crystal	space group	system	functional	result
tetragonal Ti$_3$Ni$_{12}$Sn (101)	P4/mmm	-	ML-RPBE	RPBE-calculated carbon adsorption energy ΔE_C* 1.8 eV
tetragonal Cu$_4$FeSe$_4$ (001)	I$\bar{4}$2m	-	ML-r2SCAN meta-GGA	energy of oxygen adsorption with the regularized-restored SCAN (r²SCAN) functional 2.0 eV
orthorhombic ScGe$_3$ (001)	Pmmn	-	ML-RPBE	RPBE-calculated oxygen adsorption energy ΔE_O* -0.2 eV
tetragonal MgZnGa$_6$ (112)	P4/mmm	-	an ML model of the study of adsorption in HSE06+D4 (starting from r²SCAN's structures)	CO adsorption energy (HSE06+D4) -0.5 eV
monoclinic Zr$_2$NiCu (10$\bar{1}$)	P2$_1$/m	-	ML-RPBE	RPBE adsorption energy of OH -1.7 eV
Li3Rh2Bi2	R-3m	(0001) surface	ML-RPBE	RPBE adsorption energy of OH -1.1 eV
Hf5N	R-3m	(01-12) surface	ML-RPBE	RPBE-calculated nitrogen adsorption energy ΔE_N* -3.1 eV
monoclinic Ba$_2$Au$_3$PtTl$_2$In$_2$ (100)	Pm	-	ML-r2SCAN meta-GGA	energy of hydrogen adsorption with the regularized-restored SCAN (r²SCAN) functional -0.2 eV
orthorhombic La$_2$Ni$_3$P (113)	Fmmm	-	an ML model of the study of adsorption in HSE06+D4 (starting from r²SCAN's structures)	chlorine adsorption energy E$_{ads}$ at the HSE06-D4 level -2.8 eV
monoclinic K$_5$Hg$_2$Te$_5$ (100)	C2/m	-	ML-RPBE	RPBE-calculated oxygen adsorption energy ΔE_O* 1.4 eV
AlTi3N2	P63/mmc	(10-10) surface	an ML model of the study of adsorption in HSE06 (starting from r²SCAN's structures)	energy of adsorption of CO from the Heyd–Scuseria–Ernzerhof (HSE06) functional -1.6 eV
rhombohedral In$_2$CO (02$\bar{2}$1)	R$\bar{3}$m	-	ML-RPBE	RPBE-calculated nitrogen adsorption energy ΔE_N* 0.5 eV